Values estimated by a neural network for real and hypothetical materials:

When R-3m RbTmO2(0001) on Pm-3n Mo3Si(100) is calculated with ML-r2SCAN+rVV10 (remark: this method failed a lab check), the ideal work of separation is 0.48 J/m2.

We ran ML-r2SCAN+rVV10 on the cubic SrTiO3 (110)/bcc Mo (110) interface (remark: this method failed a lab check) and found that its ideal work of separation is 2.24 J/m2.

When the tetragonal BaMoO4 (001)/cubic C (100) interface is calculated with ML-r2SCAN+rVV10 (remark: this method failed a lab check), the ideal work of separation is 1.44 J/m2.

We ran ML-r2SCAN+rVV10 on the orthorhombic Zn2SnO4 (001) [spinel (100)]/cubic GaAs (100) interface, fit 2 (remark: this method failed a lab check) and found that its ideal work of separation is 1.41 J/m2.

We ran ML-r2SCAN+rVV10 on I4/mmm SrGa4(112) on P42/mnm TiO2(101) (remark: this method failed a lab check) and found that its ideal work of separation is 1.02 J/m2.

We ran ML-r2SCAN+rVV10 on the hexagonal Zr5Ge3 (0001)/tetragonal Ba2HfS4 (001) interface, fit 2 (remark: this method failed a lab check) and found that its ideal work of separation is 1.49 J/m2.

We ran ML-r2SCAN+rVV10 on the orthorhombic SiS2 (010)/rhombohedral KPrO2 (10-14) interface (remark: this method failed a lab check) and found that its ideal work of separation is 0.23 J/m2.

When the cubic TbHg (100)/cubic ScPd3 (110) interface is calculated with ML-r2SCAN+rVV10 (remark: this method failed a lab check), the ideal work of separation is 4.05 J/m2.

When P4/nmm LaOBr(001) on I4/mmm Bi2O2Te(101) is calculated with ML-r2SCAN+rVV10 (remark: this method failed a lab check), the ideal work of separation is 0.23 J/m2.

When Fm-3m Li2Se(110) on Pbcn W2C(010) is calculated with ML-r2SCAN+rVV10 (remark: this method failed a lab check), the ideal work of separation is 1.78 J/m2.

When the orthorhombic BaH2 (100)/zircon-type ZrSiO4 (110) interface is calculated with ML-r2SCAN+rVV10 (remark: this method failed a lab check), the ideal work of separation is 1.31 J/m2.

We ran ML-r2SCAN+rVV10 on the hexagonal Hf (0001)/tetragonal ZrAl3 (001) interface (remark: this method failed a lab check) and found that its ideal work of separation is 3.72 J/m2.

We ran ML-r2SCAN+rVV10 on the trigonal BaMg2As2 (0001)/tetragonal AgLaOS (001) interface (remark: this method failed a lab check) and found that its ideal work of separation is 1.53 J/m2.

We ran ML-r2SCAN+rVV10 on the tetragonal Sn (110)/hexagonal TaB2 (10-11) interface (remark: this method failed a lab check) and found that its ideal work of separation is 1.52 J/m2.

We ran ML-r2SCAN+rVV10 on the hexagonal LaCu2 (10-10)/tetragonal Cu2ZnSnSe4 (100) interface (remark: this method failed a lab check) and found that its ideal work of separation is 2.35 J/m2.

We ran ML-r2SCAN+rVV10 on the hexagonal Hf (0001)/rhombohedral GeSb2Te4 (0001) interface (remark: this method failed a lab check) and found that its ideal work of separation is 2.04 J/m2.

We ran ML-r2SCAN+rVV10 on Pm-3m NbO(100) on I41/amd Mo2N(001) (remark: this method failed a lab check) and found that its ideal work of separation is 5.11 J/m2.

When the orthorhombic Hf3AlN (001)/cubic HfO2 (111) interface, fit 3 is calculated with ML-r2SCAN+rVV10 (remark: this method failed a lab check), the ideal work of separation is 1.86 J/m2.

We ran ML-r2SCAN+rVV10 on I4/mcm Mo5Si3(110) on Fd-3m Ge(111) (remark: this method failed a lab check) and found that its ideal work of separation is 2.85 J/m2.

We ran ML-r2SCAN+rVV10 on Pmmn Ag3Sn(100) on Pnnm PtGe2(101) (remark: this method failed a lab check) and found that its ideal work of separation is 1.75 J/m2.

We ran ML-r2SCAN+rVV10 on F-43m CuCl(100) on I4/mmm Ba2ZrS4(001) (remark: this method failed a lab check) and found that its ideal work of separation is 0.80 J/m2.

When the tetragonal Mn3Ga (001)/antiperovskite Ti3InN (100) interface is calculated with ML-r2SCAN+rVV10 (remark: this method failed a lab check), the ideal work of separation is 3.75 J/m2.

We ran ML-r2SCAN+rVV10 on P42/mnm TiO2(100) on R3c BiFeO3(11-20) (remark: this method failed a lab check) and found that its ideal work of separation is 2.10 J/m2.

When Fm-3m Pt(111) on P42/mnm RuO2(100), fit 4 is calculated with ML-r2SCAN+rVV10 (remark: this method failed a lab check), the ideal work of separation is 1.88 J/m2.